Estimated by a model fitted to DFT

| Formula | Symmetry | Case | Method | Remark | Result |
|---|---|---|---|---|---|
| monoclinic HfO2 | - | substitutional Ni on the Hf site and a single Cu interstitial on neighbouring sites | ML-predicted HSE06 | shallow levels aren't counted | -1/-2 thermodynamic level (from VBM) 4.76 eV |
| zinc-blende CdTe | - | I on the Te sublattice next to an interstitial H atom | estimated HSE06 | - | association energy for I_Te(+1) + H_i(+1) → I_Te–H_i(+2) -0.21 eV |
| alpha-BeO | - | nearest-neighbour configuration of a single N interstitial and substitutional Zn on the Be site | ML-estimated HSE06 | shallow levels aren't counted | -1/-3 ionization level above the VBM 7.27 eV |
| quartz-type GeO2 | - | In on Ge's site next to Zr on Ge's site | ML-HSE06 | shallow levels aren't counted | +1/0 transition level relative to the CBM (downward) 4.82 eV |
| diamond (C) | - | one Mn atom in an interstitial position directly beside one Sn atom in place of a host C atom | surrogate HSE06 | - | defect-pair binding energy for Sn_C(0) + Mn_i(-1) → Sn_C–Mn_i(-1) 1.03 eV |
| bixbyite Sc2O3 | - | Mo atom at an interstitial site in charge state +3 | ML-estimated r2SCAN | - | migration barrier 2.25 eV |
| diamond cubic Si | Fd-3m | iron atom occupying a silicon site paired with a fluorine interstitial | ML-predicted HSE06 | - | binding energy (positive if they attract) (Fermi level at the conduction band's bottom) 0.64 eV |
| wurtzite AlN | - | Ga on Al's site next to interstitial Cr | ML-predicted HSE06 | - | charge-conserving binding energy for Ga_Al(0) + Cr_i(-1) → Ga_Al–Cr_i(-1) 0.34 eV |
| SiC | P63mc | interstitial Cd atom carrying total charge 0, 4H | ML-predicted HSE06 | - | diffusion barrier 1.17 eV |
| CuAu-I ordered InGaAs2 | - | N on As's site next to Te on As's site, an ordered alloy | ML-predicted HSE06 | - | binding energy of the +1 complex 0.1 eV |
| GaN | P63mc | diffusing B interstitials [-1], wurtzite | estimated r2SCAN | - | migration barrier 1.77 eV |
| bixbyite In2O3 | - | complex of Be at a site normally held by In and C on the In sublattice at nearest-neighbour separation | ML-HSE06 | shallow levels aren't counted | ε(+3/+2) referenced to the valence band edge 0.23 eV |